Estimated by a model fitted to DFT

Within ML-estimated r2SCAN meta-GGA, Sb migration by the interstitial mechanism in Si [Fd-3m] (diamond-cubic, charge -1) is found to have a migration barrier of 0.9 eV. Within estimated r2SCAN meta-GGA, vacancy-mediated sodium diffusion on the silicon sublattice in 3C-carborundum (q=+1) is found to have a migration barrier of 5.31 eV. Within surrogate HSE06 hybrid DFT, the Be<sub>i</sub>-Cr<sub>i</sub> complex in bixbyite indium sesquioxide [Ia-3, #206] (remark: shallow levels aren't counted) is found to have a transition level above valence band (+5/+4) of 0.88 eV. The Fe<sub>Al</sub>-Fe<sub>Al</sub> complex in wurtzite aluminium nitride [P6<sub>3</sub>mc, #186] was studied in surrogate HSE06 hybrid DFT (remark: shallow levels aren't counted), where its transition level above valence band (+1/0) equals 0.33 eV. Within surrogate HSE06 hybrid DFT, the La<sub>Hf</sub>-Na<sub>i</sub> complex in monoclinic hafnium dioxide (remark: shallow levels aren't counted) is found to have a transition level above valence band (0/-2) of 5.63 eV. Within surrogate HSE06 hybrid DFT, P on W's site next to interstitial C in 2H-WSe2 [P63/mmc] is found to have a binding energy (positive if they attract) (Fermi level at the valence band's top) of 1.55 eV. Al on In's site next to a vacancy of In in InGaZnO4 [P2/m] (an ordered alloy) was studied in ML-estimated HSE06 hybrid DFT, where its binding energy (positive if they attract) (Al_In(0) + v_In(0) → Al_In–v_In(0)) equals 0.36 eV. Within ML-HSE06 hybrid DFT, the Mg<sub>Ga</sub>-Cl<sub>i</sub> complex in beta-gallia [C2/m, #12] (remark: shallow levels aren't counted) is found to have a transition level above valence band (-1/-2) of 3.95 eV. Within ML-HSE06 hybrid DFT, C on S's site next to Hf on Mo's site in 2H-MoS2 [P63/mmc] is found to have a binding energy (positive if they attract) (C_S(0) + Hf_Mo(-1) → C_S–Hf_Mo(-1)) of 0.44 eV. Within estimated HSE06 hybrid DFT, the C<sub>N</sub>-Zr<sub>Si</sub> complex in beta-trisilicon tetranitride [P6<sub>3</sub>/m, #176] is found to have a binding energy (positive if they attract) (C_N(-1) + Zr_Si(-1) → C_N–Zr_Si(-2)) of -1.01 eV. The Fe<sub>Al</sub>-C<sub>i</sub> complex in sapphire (aluminium oxide) was studied in ML-estimated HSE06 hybrid DFT, where its binding energy (positive if they attract) (Fermi level at the conduction band's bottom) equals -0.26 eV. Within ML-estimated HSE06 hybrid DFT, the O<sub>P</sub>-Co<sub>i</sub> complex in zinc blende indium(III) phosphide [F-43m, #216] is found to have a binding energy (positive if they attract) (Fermi level at mid-gap) of -0.13 eV. Within surrogate r2SCAN meta-GGA, diffusion of interstitial iron in cuprite dicopper oxide (q=0) is found to have a migration barrier of 0.55 eV. The Se<sub>O</sub>-Si<sub>O</sub> complex in cubic cerium(IV) oxide was studied in estimated HSE06 hybrid DFT, where its binding energy (positive if they attract) (between neutral defects) equals 1.07 eV. P on Ge's site next to Pd on Ge's site in diamond-cubic Ge [Fd-3m] was studied in ML-HSE06 hybrid DFT (remark: shallow levels aren't counted), where its transition level above valence band (0/-1) equals 0.41 eV. Within ML-predicted HSE06 hybrid DFT, Mg on Si's site next to a vacancy of N in Si2N2O [Cmc21] is found to have a binding energy (positive if they attract) (between neutral defects) of 4.66 eV. The Ca<sub>In</sub>-Fe<sub>i</sub> complex in CuAu-I ordered In<sub>0.5</sub>Ga<sub>0.5</sub>As (ordered alloy phase) was studied in ML-HSE06 hybrid DFT, where its binding energy (positive if they attract) (between neutral defects) equals 1.07 eV. Within surrogate HSE06 hybrid DFT, Ba on Al's site next to Mg on Al's site in zinc-blende AlAs [F-43m] is found to have a binding energy (positive if they attract) (Fermi level at mid-gap) of -0.16 eV. The V<sub>Sr</sub>-Be<sub>i</sub> complex in tetragonal strontium titanium oxide [I4/mcm, #140] was studied in ML-HSE06 hybrid DFT (remark: shallow levels aren't counted), where its transition level above valence band (+2/0) equals 0.59 eV. The Be<sub>i</sub>-N<sub>i</sub> complex in wurtzite gallium(III) nitride [P6<sub>3</sub>mc, #186] was studied in ML-predicted HSE06 hybrid DFT, where its binding energy (positive if they attract) (Fermi level at the valence band's top) equals -1.2 eV. Ge on Cd's site next to O on Te's site in zinc-blende CdTe [F-43m] was studied in ML-estimated HSE06 hybrid DFT, where its binding energy (positive if they attract) (Ge_Cd(0) + O_Te(0) → Ge_Cd–O_Te(0)) equals 0.5 eV. Within ML-estimated HSE06 hybrid DFT, Be on Si's site next to Mn on Si's site in zinc-blende SiGe [F-43m] (an ordered alloy) is found to have a binding energy (positive if they attract) (between neutral defects) of 0.76 eV. Within ML-HSE06 hybrid DFT, the Cl<sub>O</sub>-N<sub>O</sub> complex in tetragonal germanium oxide is found to have a binding energy (positive if they attract) (Fermi level at mid-gap) of 0.31 eV. Within estimated HSE06 hybrid DFT, the Fe<sub>B</sub>-Zr<sub>B</sub> complex in c-boron nitride (remark: shallow levels aren't counted) is found to have a transition level below conduction band (-1/-2) of 0.17 eV. The Sn<sub>Zn</sub>-Ta<sub>Zn</sub> complex in wurtzite zinc(II) oxide [P6<sub>3</sub>mc, #186] was studied in surrogate HSE06 hybrid DFT (remark: shallow levels aren't counted), where its transition level above valence band (+2/+1) equals 2.29 eV. Within ML-predicted HSE06 hybrid DFT, the Al<sub>Si</sub>-Ba<sub>Si</sub> complex in zircon-type hafnium orthosilicate is found to have a binding energy (positive if they attract) (between neutral defects) of 1.16 eV. Diffusion of interstitial titanium in tetragonal zirconium oxide (q=+2) was studied in ML-predicted HSE06 hybrid DFT, where its migration barrier equals 2 eV. Within surrogate r2SCAN meta-GGA, vacancy-mediated arsenic diffusion on the carbon sublattice in rock salt tantalum monocarbide is found to have a migration barrier of 5.4 eV. The Sb<sub>Si</sub>-Y<sub>Si</sub> complex in alpha-quartz silicon dioxide was studied in ML-estimated HSE06 hybrid DFT (remark: shallow levels aren't counted), where its transition level above valence band (+1/0) equals 1.29 eV. Within ML-predicted r2SCAN meta-GGA, diffusion of interstitial selenium in hexagonal lanthanum(III) oxide (q=-2) is found to have a migration barrier of 1.03 eV. Within ML-HSE06 hybrid DFT, the Re<sub>Zr</sub>-V<sub>Zr</sub> complex in zircon (ZrSiO<sub>4</sub>) is found to have a binding energy (positive if they attract) (between neutral defects) of 6.01 eV. Diffusion of interstitial boron in zinc blende gallium(III) antimonide (q=-1) was studied in ML-estimated r2SCAN meta-GGA, where its migration barrier equals 0.64 eV.